Surrogate-model predictions

Task: estimate the surrogate HSE06 result for substitutional Fe on the Hf site in the first coordination shell of an interstitial Cu atom in monoclinic HfO2 (remark: shallow levels aren't counted).
Answer: 0/-1 charge-state transition energy above the VBM 3.18 eV

Task: estimate the ML-HSE06 result for the Sc_Si-Cr_i pair in alpha-quartz SiO2 (P3221).
Answer: Fermi-level-dependent binding energy at the conduction band's bottom 0.11 eV

Q: What does ML-estimated HSE06 give for Ru interstitial [+1] in SiC (3C)?
A: The long-range migration barrier is 2.42 eV.

Task: estimate the ML-HSE06 result for the B_Ga-Te_O complex in β-Ga2O3.
Answer: binding energy with the Fermi level at mid-gap 1.05 eV

Task: estimate the surrogate HSE06 result for a single As atom replacing O immediately neighbouring C on the O sublattice in sapphire (Al2O3) (remark: shallow levels aren't counted).
Answer: energy of the -2/-3 transition below the conduction band bottom 2.53 eV

Task: estimate the ML-HSE06 result for bismuth at a silicon site next to a cobalt atom at an interstitial site in silicon (remark: shallow levels aren't counted).
Answer: +1/0 level relative to the VBM 0.83 eV

Task: estimate the surrogate HSE06 result for a Cl atom occupying an O site next to an O vacancy in hexagonal La2O3.
Answer: reaction energy gain for Cl_O(+1) + v_O(+1) → Cl_O–v_O(+2) 0.06 eV

Q: What does ML-estimated HSE give for interstitial vanadium diffusion in GeO2 (P3121) (α-quartz, +3 charge state)?
A: The migration barrier is 0.85 eV.

Task: estimate the estimated HSE06 result for the first-neighbour pair formed by a single K interstitial and one N atom in an interstitial position in 2H-AlN.
Answer: binding energy evaluated at the conduction band's bottom 2.33 eV

Q: What does surrogate HSE06 give for a nearest-neighbor pair of a C interstitial and O substituting for P in zinc-blende InP?
A: The complex binding energy for total charge +1 is 1.3 eV.

Task: estimate the ML-predicted HSE06 result for the Sc_Si-Cu_i pair in zircon-type HfSiO4 (remark: shallow levels aren't counted).
Answer: 0/-2 charge-state transition energy above the VBM 6.07 eV

Task: estimate the surrogate HSE06 result for Re migration by the interstitial mechanism in CdTe (F-43m) (zinc-blende, charge +3).
Answer: kinetic barrier to long-range diffusion 1.16 eV

Task: estimate the surrogate HSE06 result for a complex of Li substituting for In and a H_i interstitial in bixbyite In2O3 (Ia-3).
Answer: equilibrium binding energy at the host's own trapped hole's level 0.47 eV

Task: estimate the ML-predicted HSE06 result for interstitial Cu next to interstitial Cu in C (Fd-3m).
Answer: equilibrium binding energy at the conduction band's bottom 0.83 eV

Q: What does estimated HSE06 give for I on O's site next to interstitial O in monoclinic ZrO2 (P21/c)?
A: The binding energy (positive if they attract) (I_O(+1) + O_i(-2) → I_O–O_i(-1)) is 1.08 eV.